Approximate values from a learned model for known or invented materials

When crystalline Mo3ZrC4 deposited on a-HfSiO4, interfacial oxygen 7 nm⁻² is calculated with ML-DFT (r2SCAN) (remark: a learned potential made the glass), the unrelaxed W_sep is 1.60 J m⁻². When Ga3Cu deposited on a-HfO2 is calculated with ML-DFT (r2SCAN) (remark: a learned potential made the glass), the unrelaxed W_sep is 0.77 J m⁻². When CdMo deposited on a-SiO2 is calculated with ML-DFT (r2SCAN) (remark: a learned potential made the glass), the unrelaxed W_sep is 0.22 J m⁻². When IrLa on amorphous ZrO2 is calculated with ML-DFT (r2SCAN) (remark: a learned potential made the glass), the unrelaxed W_sep is 3.12 J m⁻². We ran ML-DFT (r2SCAN) on Al3Be deposited on a-SiO2 (remark: a learned potential made the glass) and found that its unrelaxed W_sep is 1.03 J m⁻². When LuHf on amorphous HfO2 with 2 O/nm² between them is calculated with ML-DFT (r2SCAN) (remark: a learned potential made the glass), the unrelaxed W_sep is 4.10 J m⁻². When ScLa on amorphous Al2O3 is calculated with ML-DFT (r2SCAN) (remark: a learned potential made the glass), the unrelaxed W_sep is 3.63 J m⁻². We ran ML-DFT (r2SCAN) on crystalline IrCo on amorphous HfO2 with 2 O/nm² between them (remark: a learned potential made the glass) and found that its unrelaxed W_sep is 1.84 J m⁻². We ran ML-DFT (r2SCAN) on largely disordered La deposited on a-ZrO2 (remark: a learned potential made the glass) and found that its unrelaxed W_sep is 4.24 J m⁻². We ran ML-DFT (r2SCAN) on crystalline NbZrC2 deposited on a-Al2O3 (remark: a learned potential made the glass) and found that its unrelaxed W_sep is 1.32 J m⁻². We ran ML-DFT (r2SCAN) on Bi3Pd on amorphous ZrO2 (remark: a learned potential made the glass) and found that its unrelaxed W_sep is 0.14 J m⁻². We ran ML-DFT (r2SCAN) on W3Ta deposited on a-ZrO2, interfacial oxygen 7 nm⁻² (remark: a learned potential made the glass) and found that its unrelaxed W_sep is 3.10 J m⁻².